ML-HSE06 with spin–orbit coupling gives the CdTe0.4375S0.5625/Al0.125In0.875As interface, coherently strained to (001)-oriented AlSb (remark: this method failed a lab check) a VBO (CdS0.5625Te0.4375 − In0.875Al0.125As) of -0.50 eV.